| formula | symmetry | method | vibrational Helmholtz free energy at 600 K [meV/atom] |
|---|---|---|---|
| La3NaSiSe7 | P63 | ML-r2SCAN | -181 |
| Hg2ZrTiGe2O10 | P-1 | ML-r2SCAN | -62 |